Estimates for ideal, clean interfaces

formula	method	remark	work of separation [J/m²]
P-6m2 molybdenum monocarbide (10-10) grown on P-6m2 niobium nitride (10-12)	ML-predicted r2SCAN+rVV10	-	4.94
Fd-3m SrPd2(110) on Fm-3m Al(100)	ML-predicted r2SCAN+rVV10	-	2.93
P6/mmm yttrium diboride (11-20) grown on Cmcm zirconium digermanide (021)	ML-predicted r2SCAN+rVV10	-	2.26
Fm-3m Pb(100) on P63/mmc Co(10-11)	ML-predicted r2SCAN+rVV10	-	2.2
Fm-3m vanadium nitride (100) grown on Fm-3m rubidium iodide (110)	ML-predicted r2SCAN+rVV10	this method failed a lab check: work of separation	0.33
film of strontium (111) on tungsten monoboride (112)	ML-predicted r2SCAN+rVV10	this method has passed no lab check, and failed one on pairs that react	2.17
Fm-3m ScAs(100) on Fd-3m C(100)	ML-predicted r2SCAN+rVV10	this method failed a lab check: work of separation	2.87
Pm-3m YPd3(100) on I-42d CuPN2(101)	ML-predicted r2SCAN+rVV10	this method failed a lab check: work of separation	3.13
Fd-3m TiW (100) [bcc (100)] grown on I-42d CuPN2 (101)	ML-predicted r2SCAN+rVV10	this method failed a lab check: work of separation	4.48
Pbcn dimolybdenum carbide (010) grown on Cmcm tantalum(V) nitride (001)	ML-predicted r2SCAN+rVV10	this method failed a lab check: work of separation	3.21
Cmcm YGe(001) on Fd-3m HfMo2(110)	ML-predicted r2SCAN+rVV10	-	2.95
P63/mmc lanthanum (0001) grown on Fd-3m silicon (100)	ML-predicted r2SCAN+rVV10	this method failed a lab check: work of separation	2.99